Formula & Space group & System & Functional & Remark & (0/-) acceptor level above the valence band [eV] \\
\hline
FrMnP & P4/nmm & point defect C_P & ML-DFT-HSE06 & further charges may be stable & 0.7 \\
Na2HgSe2 & P4_2/nmc & point defect F_Se & ML-DFT-HSE06 & further charges may be stable & 1.3 \\
K4FeTe3 & P-6m2 & point defect K_Fe & ML-r2SCAN with HSE06 band edges & further charges may be stable & 1.3 \\
LaAs2 & Cc & point defect As_La & ML-DFT-HSE06 & further charges may be stable & 0.8 \\
Bi2TeS2 & P321 & point defect N_Te & ML-r2SCAN+rVV10 with HSE06 band edges & further charges may be stable & 0.2 \\
Cu2MgSiS4 & Pmn21 & Mn on S's site & ML-DD-RSH-CAM & further charges may be stable & 2.8 \\
Sc2Se3 & C2/m & point defect N_Se & ML-DFT-HSE06 & further charges may be stable & 0.0 \\
Ag2MnGeS4 & I-4 & point defect Sb_Ge & ML-r2SCAN with HSE06 band edges & further charges may be stable & 1.5 \\
ordered Sc0.25Al0.75N & Cm & point defect Al_N & ML-DD-RSH-CAM & further charges may be stable & 4.1 \\
WO3 & P-3 & point defect Mn_W & ML-DD-RSH-CAM & further charges may be stable & 1.5 \\
Sr2YSbO6 & P2_1/c & point defect As_Sb & ML-DFT-HSE06 & further charges may be stable & 4.3 \\
InMgTaO5 & P2_1/c & point defect H_i & ML-r2SCAN with HSE06 band edges & further charges may be stable & 4.3 \\
WS2 & R3m & point defect N_S & ML-DD-RSH-CAM & further charges may be stable & 0.1 \\
ordered ZnGe0.5Si0.5P2 & I-4 & point defect C_P & ML-r2SCAN with HSE06 band edges & further charges may be stable & 0.0 \\
Cu3NbS4 & P-43m & point defect Vac_Nb & ML-r2SCAN+rVV10 with HSE06 band edges & further charges may be stable & 1.2 \\
CaB4S7 & Pmn21 & Mg on Ca's site & ML-DD-RSH-CAM & further charges may be stable & 3.5 \\